ML-r2SCAN+rVV10 with HSE06 band edges gives the Bi(0001)/1L SnS2 junction (remark: this method failed a lab check) a Schottky barrier height for electrons of 0.2 eV.

ML-r2SCAN+rVV10 with HSE06 band edges gives the In(101)/1L WS2 junction (remark: this method failed a lab check) a Schottky barrier height for electrons of 0.3 eV.

ML-r2SCAN+rVV10 with HSE06 band edges predicts that monolayer PtS2 on Ni(100) (remark: this method failed a lab check) has a Schottky barrier height for electrons of 1.3 eV.

ML-r2SCAN+rVV10 with HSE06 band edges gives the Zn(10-10)/1L MoS2 junction (remark: this method failed a lab check) a Schottky barrier height for electrons of 0.5 eV.